Predictions of a model fitted to DFT for known or invented materials (not calculations)

Nb3Se4(10-10)/NaI(100) contact by ML-r2SCAN+rVV10 with HSE06 band edges (remark: this method failed a lab check) -> electron injection barrier 1.4 eV